Approximate values from a learned model.

Calculations on the (11-2) facet of AsClO5 (C2/c, no. 15) with ML-DFT-r2SCAN yield a surface energy per unit area of 0.11 J/m².
With ML-DFT-r2SCAN, we obtain for the (11-23) surface of YTaN2 (P63/mmc) a surface energy per unit area of 2.24 J/m².
Calculations on the (021) facet of As4Se4 (tetraarsenic tetraselenide) (P21/c, no. 14) with ML-r²SCAN+rVV10 yield a surface energy per unit area of 0.20 J/m².
Calculations on the (0001) facet of Zr4MgC3 (R-3m, no. 166) with ML-DFT-r2SCAN yield a surface energy per unit area of 1.32 J/m².
Calculations on the (010) facet of Cu2CdSiCo3S (Pmn21, no. 31) with ML-DFT-r2SCAN yield a surface energy per unit area of 0.76 J/m².
With ML-DFT-r2SCAN, we obtain for the (0001) surface of Ba2Sn3Ge3O8 (P-3) a surface energy per unit area of 0.18 J/m².
Calculations on the (11-1) surface of MgMo4 (C2/m) with ML-DFT-r2SCAN yield a surface energy per unit area of 2.38 J/m².
With ML-DFT-r2SCAN, we obtain for the (31-2) facet of Sn4Pd5Zn2Sc4 (C2/m, no. 12) a surface energy per unit area of 1.22 J/m².
With ML-r²SCAN+rVV10, we obtain for the (102) surface of Co4Be3Ge (P4/mmm) a surface energy per unit area of 2.98 J/m².
With ML-DFT-r2SCAN, we obtain for the (110) surface of NaCoO2 (P1) a surface energy per unit area of 0.60 J/m².
With ML-DFT-r2SCAN, we obtain for the (001) facet of PdIrSc2 (P4/mmm, no. 123) a surface energy per unit area of 1.67 J/m².
With ML-DFT-r2SCAN, we obtain for the (013) facet of PdCdK (Pnma, no. 62) a surface energy per unit area of 0.44 J/m².